Machine-learning estimates, not calculations

[ML-r2SCAN+rVV10] orthorhombic Sr2Ge(001)/tetragonal TlInSe2(110) interface: work of separation = 1.17 J/m²
[ML-r2SCAN+rVV10] P63/mmc AgCoO2(10-10) on F-43m AlSb(110): work of separation = 1.45 J/m²
[ML-r2SCAN+rVV10] tetragonal Hf5Te4(110)/cubic BaO(100) interface (remark: this method failed a lab check: work of separation): work of separation = 1.03 J/m²
[ML-r2SCAN+rVV10] cubic Rb2Se(111)/monoclinic HfS3(001) interface: work of separation = 0.25 J/m²
[ML-r2SCAN+rVV10] Pm-3m ErMg(110) on Immm K2PtS2(011) (remark: this method failed a lab check: work of separation): work of separation = 0.77 J/m²
[ML-r2SCAN+rVV10] rhombohedral B13C2(01-12)/α-Al(100) interface: work of separation = 2.95 J/m²
[ML-r2SCAN+rVV10] cubic RuAl(100)/tetragonal Nb3B2(100) interface: work of separation = 5.7 J/m²
[ML-r2SCAN+rVV10] cubic YN(100)/cubic SiC2N4(100) interface: work of separation = 1.11 J/m²
[ML-r2SCAN+rVV10] hexagonal TiB2(0001)/SiC(111)A [F-43m] interface (remark: this method failed a lab check: work of separation): work of separation = 5.4 J/m²
[ML-r2SCAN+rVV10] face-centered cubic Pt(111)/NaCl-type HoAs(100) interface: work of separation = 2.91 J/m²
[ML-r2SCAN+rVV10] rhombohedral PdCoO2(0001)/trigonal BaMg2Bi2(0001) interface (remark: this method failed a lab check: work of separation): work of separation = 2.84 J/m²
[ML-r2SCAN+rVV10] tetragonal BaNb4O6(001)/AlB2-type YbSi2(10-11) interface: work of separation = 1.21 J/m²
[ML-r2SCAN+rVV10] cubic InP(111)B/rhombohedral RbDyS2(0001) interface: work of separation = 0.48 J/m²
[ML-r2SCAN+rVV10] L12 Ni3Si(110)/monoclinic BiVO4(010) interface (remark: this method failed a lab check: work of separation): work of separation = 1.79 J/m²
[ML-r2SCAN+rVV10] Fd-3m ZrW2(111) on P-3c1 Mg4Nb2O9(0001) (remark: this method failed a lab check: work of separation): work of separation = 2.51 J/m²
[ML-r2SCAN+rVV10] cubic LiZn(100)/trigonal MgI2(0001) interface (remark: this method failed a lab check: work of separation): work of separation = 0.21 J/m²